Learned estimates of DFT results for possibly hypothetical materials

formula  functional  remark  estimated Tauc band gap [eV]
amorphous germanium-silicon-tellurium-selenium (42 at.% Ge, 11 at.% Si, 28 at.% Te and 19 at.% Se)  ML-r2SCAN with HSE06's shift  a learned potential made the glass; this method failed a lab check  0.6
amorphous Zr66Ni34 oxide  ML-r2SCAN with HSE06's shift  a learned potential made the glass; this method failed a lab check  4.7
amorphous Hf75Y15La10 oxynitride with 11% N  ML-r2SCAN with HSE06's shift  a learned potential made the glass; this method failed a lab check  4.3
amorphous Si76Al17B7 oxide  ML-r2SCAN with HSE06's shift  a learned potential made the glass; this method failed a lab check  7.2
amorphous Hf<sub>16.6</sub>Si<sub>11</sub>Al<sub>6.9</sub>O<sub>65.5</sub>  ML-r2SCAN with HSE06's shift  a learned potential made the glass; this method failed a lab check  5.9
amorphous Al33Hf30La23Ta14 oxide  ML-r2SCAN with HSE06's shift  a learned potential made the glass; this method failed a lab check  5.3
amorphous germanium-antimony-selenium (6 at.% Ge, 12 at.% Sb and 82 at.% Se)  ML-r2SCAN with HSE06's shift  a learned potential made the glass; this method failed a lab check  1.4
amorphous Al<sub>24.5</sub>Si<sub>11.7</sub>B<sub>1.5</sub>O<sub>62.3</sub>  ML-r2SCAN with HSE06's shift  a learned potential made the glass; this method failed a lab check  6.1
amorphous Nb<sub>19.3</sub>Pb<sub>11.4</sub>Y<sub>3.8</sub>O<sub>65.5</sub>  ML-r2SCAN with HSE06's shift  a learned potential made the glass; this method failed a lab check  3.9
amorphous Si<sub>25</sub>Mg<sub>6.2</sub>B<sub>5.1</sub>O<sub>63.8</sub>  ML-r2SCAN with HSE06's shift  a learned potential made the glass; this method failed a lab check  6.9
amorphous La<sub>20.5</sub>Y<sub>11.5</sub>P<sub>10.7</sub>O<sub>23</sub>N<sub>34.4</sub>  ML-r2SCAN with HSE06's shift  a learned potential made the glass; this method failed a lab check  3.1
amorphous Si<sub>22.3</sub>B<sub>5.6</sub>Ge<sub>3.8</sub>La<sub>3.1</sub>O<sub>65.2</sub>  ML-r2SCAN with HSE06's shift  a learned potential made the glass; this method failed a lab check  6.5
amorphous B<sub>34.3</sub>Ba<sub>8.3</sub>Y<sub>3.7</sub>O<sub>30.6</sub>N<sub>23.1</sub>  ML-r2SCAN with HSE06's shift  a learned potential made the glass; this method failed a lab check  4.6
amorphous Si44Ca40B16 oxide  ML-r2SCAN with HSE06's shift  a learned potential made the glass; this method failed a lab check  6.5
amorphous Si<sub>29.9</sub>B<sub>10</sub>O<sub>30.6</sub>N<sub>29.4</sub>  ML-r2SCAN with HSE06's shift  a learned potential made the glass; this method failed a lab check  5.1
amorphous Zr<sub>11.5</sub>Ti<sub>8.6</sub>Lu<sub>8.3</sub>Al<sub>7.6</sub>O<sub>64</sub>  ML-r2SCAN with HSE06's shift  a learned potential made the glass; this method failed a lab check  4.4